Task: estimate the ML-r2SCAN result for SrCaB₅O₉Cl·H₂O (P1, triclinic).
Answer: static relative permittivity 9

Q: What does ML-r²SCAN and HSE06 give for Al₅P₃Se₃ (Pmm2, orthorhombic)?
A: The static relative permittivity is 9.

Q: What does ML-r²SCAN and r²SCAN+rVV10 give for ErSCl (R3̄m, rhombohedral)?
A: The static relative permittivity is 9.

Q: What does ML-r2SCAN give for Ca₄Ge₆O₁₂Te (I4̄3m, cubic)?
A: The static relative permittivity is 11.

Task: estimate the ML-r2SCAN result for GdAgTe₂ (gadolinium silver telluride) (P3m1, trigonal).
Answer: static relative permittivity 16

Q: What does ML-r2SCAN give for Sr₂Ra₃BaTe₂O₁₂ (Pmma, orthorhombic)?
A: The static relative permittivity is 19.

Task: estimate the ML-r²SCANh result for Mg2Zn3HgSe6 (Fdd2).
Answer: static relative permittivity 10

Q: What does ML-r²SCAN+rVV10, with HSE06's ε∞ give for Gd₃ScO₆ (gadolinium scandium oxide) (Cmc2₁, orthorhombic)?
A: The static relative permittivity is 16.

Q: What does ML-r²SCAN+U and HSE06 give for helvine (Mn₄Be₃Si₃O₁₂S)?
A: The static relative permittivity is 6.5.

Task: estimate the ML-r²SCAN and r²SCAN+rVV10 result for Ag₂BaSiTe₂Se₂ (C2, monoclinic).
Answer: static relative permittivity 14

Q: What does ML-r²SCAN and HSE06 give for CdMg₂TeO₆ (R3, rhombohedral)?
A: The static relative permittivity is 10.

Q: What does ML-HSEsol give for ordered Sn₀.₅Si₀.₅Te (R3̄m, rhombohedral)?
A: The static relative permittivity is 159.

Q: What does ML-r²SCAN and r²SCAN+rVV10 give for Li₂Sr₂TeSeF₂ (P1̄, triclinic)?
A: The static relative permittivity is 10.

Q: What does ML-r2SCAN give for Ca₈As₂S₅ (C2/m, monoclinic)?
A: The static relative permittivity is 14.

Q: What does ML-r²SCAN+rVV10 give for MgTl₂O₄ (magnesium thallium oxide) (Imma, orthorhombic)?
A: The static relative permittivity is 15.

Q: What does ML-r²SCAN+U and HSE06 give for NiLa₂GeO₆ (P2₁/c, monoclinic)?
A: The static relative permittivity is 21.